compound & functional & remark & unrelaxed Wad [J/m²] \\
\hline
a-HfO2 covered by PbW3 & ML-r2SCAN & a learned potential made the glass & 0.50 \\
crystalline Ti3YN4 on amorphous ZrO2 & ML-r2SCAN & a learned potential made the glass & 2.20 \\